La$_{2}$CuPAl$_{6}$ [P4mm] by ML-r²SCAN => E$_{form}$ -0.6 eV atom⁻¹